Predictions of a model fitted to DFT for known or invented materials (not simulated directly).

We ran ML-r²SCAN on Na2TcH9 in P-62m and found that its hole mass is 4.5 m_e.

We ran ML-r2SCAN+rVV10 on amorphous Zn58Cu26Cr16 oxide (remark: a learned potential made the glass) and found that its density is 5.46 g/cm³.

When LiNdS2 in R-3m is calculated with ML-r2SCAN+rVV10 (remark: 4f levels left out), the estimated band gap is 2.08 eV.

We ran ML-r2SCAN+rVV10 on melt-quenched amorphous Ge28Sb16Te44Se12 (at.%) (remark: a learned potential made the glass) and found that its formation energy is 0.00 eV/atom.